Machine-learning estimates, not calculations

- P6/mmm YGa2(10-11) on P6/mmm AlB2(10-11): surrogate r2SCAN+rVV10 work of separation W_sep 1.87 J/m^2
- P6/mmm YCu5(10-10) on P63/mmc Ti2AlN(0001): surrogate r2SCAN+rVV10 work of separation W_sep 3.65 J/m^2
- film of ScGe(001) on Ti2AlC(0001): surrogate r2SCAN+rVV10 work of separation W_sep 3.18 J/m^2
- film of TmMg(100) on B6O(01-12): surrogate r2SCAN+rVV10 (remark: this method failed a lab check: work of separation) work of separation W_sep 3.93 J/m^2